This document contains no calculations or measurements, only machine-learned estimates of what each named method would give. Some random noise has been added.

The value we adopt for the ML-predicted r²SCAN dopant segregation energy (best interface site relative to the semiconductor interior, negative if the interface is preferred) of B substituting for Si at the interface between TiAl2 and Si(001) (remark: an idealized interface) is -1.2 eV.
This section concerns W-site Mn neighboring W-site Mo in 2H-WS$_2$, whose binding energy for neutral defects (energy cost of separating the pair) in ML-predicted HSE is about 0.77 eV.
Applied to interstitial Ni at the interface of Ge(110) with an overlayer of NbGe2 (remark: an idealized interface), ML-predicted r²SCAN gives the interface segregation energy (lowest-energy interface site minus semiconductor bulk site) as about -1.95 eV.
Turning to the Zr_Si–Ag_Ge center in zinc-blende SiGe (alloy in an ordered configuration), the ML-predicted HSE complex binding energy for neutral defects (> 0 is attractive) amounts to 1.37 eV.
For the attachment energy (one extra neutral interstitial joining a neutral cluster, positive if bound) of the B interstitial held at the vacancy-centred Sn4V cluster in diamond cubic Si (Fd-3m), ML-predicted HSE yields about 4.5 eV.
We report the ML-predicted HSE E_bind for neutral pair from neutral constituents (positive means attraction) for Bi on O's site next to interstitial Zr in tetragonal SrTiO3 (I4/mcm) as 3.3 eV.
Result for the complex formed by the W interstitial and substitutional Be on the Si site (W_i–Be_Si) in 4H-silicon carbide, ML-predicted HSE level, binding energy (positive if they attract) (between neutral defects): about 4.8 eV.
With exchange and correlation described by ML-predicted r²SCAN, the relaxed work of separation (cost per unit area of detaching the film, with the impurity on the more favourable face) for the Al(001)/Mo2C(110) interface after the addition of S at a dose of 4.2e14 cm^-2 (remark: not checked against measurements) is 1.1 J m-2.
In the ML-predicted HSE description of a vacancy–Bi defect pair (V_Cu–Bi_Cu) in cuprite Cu2O, the binding energy (positive if they attract) (between neutral defects) is 1.88 eV.
When a complex of a ruthenium substitutional and a carbon substitutional in diamond-cubic germanium is treated with ML-predicted HSE, the binding energy (positive = bound) for neutral defects is 0.4 eV.
